{"formula": "a-Ta0.49La0.39Y0.12O1.472N0.345", "xc": "ML-r²SCAN+rVV10", "remark": "a learned potential made the glass", "Young's modulus [GPa]": 95}
{"formula": "RbNa8Ga3P6", "sg": "Pnma", "xc": "ML-r²SCAN", "hole mass [m_e]": 1.21}
{"formula": "lead titanate–lanthanum lutetium oxide heterointerface, coherently strained to (001)-oriented La0.5Bi0.5In0.5Y0.5O3", "xc": "an ML model of a dielectric-dependent hybrid with spin–orbit coupling", "remark": "this method failed a lab check", "electron barrier from the first layer into the second [eV]": 3.66}
{"formula": "BaCu2As2", "sg": "I4/mmm", "xc": "ML-r²SCAN", "formation energy [eV per atom]": -0.63}
{"formula": "Ba14In2Te10S21", "sg": "I-4", "xc": "ML-r²SCAN+rVV10", "bulk modulus [GPa]": 37.3}
{"formula": "Y3Au2Ge4", "sg": "C2/m", "xc": "ML-r²SCAN", "plasma frequency [eV]": 3.23}
{"formula": "amorphous 33.6K2O–15.7Nb2O5–25.4TiO2–25.4SnO2 (mol%)", "xc": "ML-r²SCAN+rVV10", "remark": "a learned potential made the glass", "density [g/cm³]": 3.86}
{"formula": "Im-3m Mo(100) on P42/nmc ZrO2(001)", "xc": "ML-r²SCAN+rVV10 with HSE06 band edges", "remark": "this method failed a lab check", "electron barrier [eV]": 1.27}